{"formula": "trigonal Cl9 Fr3 Sb2", "sg": "No. 164", "xc": "ML-DFT-HSE06", "predicted band gap [eV]": 2.95}
{"formula": "junction between β-AlIn0.25Ga0.75O3 and β-Al1.5In0.25Ga0.25O3, (−201) orientation, at the in-plane lattice constant of β-Ga2O3", "xc": "an ML model of a dielectric-dependent hybrid + spin-orbit coupling", "remark": "this method failed a lab check", "valence band step from the second layer to the first layer [eV]": 0.14}
{"formula": "tetragonal Br1 F4 N1 O1", "sg": "No. 108", "xc": "ML-r2SCAN+rVV10", "shear modulus μ [GPa]": 8.8}
{"formula": "La3NiGeS7", "sg": "P1", "xc": "ML-DFT-r2SCAN", "high-frequency relative permittivity": 7.00}
{"formula": "F-43m TaRuSb (110) deposited on Fm-3m HfO2 (110), lattice match 2", "xc": "ML-r2SCAN+rVV10", "remark": "this method failed a lab check", "ideal work of separation (W_sep) [J m⁻²]": 1.96}
{"formula": "tetragonal N2 Sb4 Ta9", "sg": "No. 99", "case": "(111)-oriented surface", "xc": "an ML model of the study of adsorption in HSE06+D4 (starting from r2SCAN's structures)", "energy change on nitrogen adsorption using the HSE06 hybrid functional with Grimme's D4 dispersion [eV]": -2.31}
{"formula": "tetragonal Ag2 Ba1 F8", "sg": "No. 82", "xc": "ML-DFT-r2SCAN", "ε(0)": 6.27}
{"formula": "amorphous Si45Mg23La20Al12 oxide", "xc": "ML-DFT-HSE06", "remark": "a learned potential made the glass", "predicted band gap including tail states [eV]": 5.61}
{"formula": "Ca3Ti2O3S4", "sg": "P63", "case": "at 300 K", "xc": "ML-DFT-r2SCAN", "κL (isotopically pure) [W/mK]": 1.80}
{"formula": "triclinic C5H4P2O3S2", "sg": "No. 2", "xc": "ML-r2SCAN+rVV10", "mh [m₀]": 4.0}
{"formula": "Mg2FeF6", "sg": "P42/mnm", "xc": "ML-r2SCAN+U and HSE06", "high-frequency relative permittivity": 2.07}
{"formula": "rhombohedral As14 F25 Fe12 Li1 O21", "sg": "No. 160", "xc": "ML-r2SCAN+U", "me* [m₀]": 2.66}